Task: estimate the ML-r²SCAN+rVV10 result for the monolayer germanium selenide/rhenium(0001) interface.
Answer: rigid work of separation 2.7 J/m^2

Q: What does ML-r2SCAN give for CaMnTiCo3 (space group Cc)?
A: The E_f is 0.0 eV per atom.

Q: What does ML-r2SCAN give for orthorhombic K₃Au₃Tl₂(101) surface (space group Cmcm)?
A: The vacuum work function is 2.6 eV.

Q: What does ML-r²SCAN with HSE06 band edges give for Fe on Zn's site in CuZn2GaSe4 (space group I-42m) (remark: further charges may be stable)?
A: The ε(+/0) − E_v is 0.4 eV.